According to ML-r2SCAN+rVV10 with HSE06 band edges, Fe(110) on MgO(110) (rock salt structure) has a ΦBn of 2.78 eV.
According to ML-r2SCAN+rVV10 with HSE06 band edges, Zn(0001) on Sc2Si2O7(110) (thortveitite structure) has a ΦBn of 1.71 eV.
At the ML-r2SCAN+rVV10 with HSE06 band edges level, Co(0001) on Li2O(110) (antifluorite structure) shows a ΦBn of 3.47 eV.
At the ML-r2SCAN+rVV10 with HSE06 band edges level, scandium disilicate (111) with a thallium(0001) overlayer shows a ΦBn of 1.82 eV.